MgSnF6 (R-3) was studied in ML-r2SCAN+U, where its formation energy per atom equals -3.2 eV per atom. Ac$_{2}$PaNpN$_{6}$ (P$\bar{6}$2m) was studied in ML-DFT-r2SCAN, where its formation energy per atom equals -1.6 eV per atom. Hg$_{3}$Zn$_{3}$Se$_{4}$S$_{2}$ (I$\bar{4}$2d) was studied in ML-r2SCAN+rVV10, where its formation energy per atom equals -0.5 eV per atom. Within ML-r2SCAN+rVV10, Ag$_{2}$Ga$_{2}$GeSe$_{6}$ (Fdd2) is found to have a formation energy per atom of -0.5 eV per atom.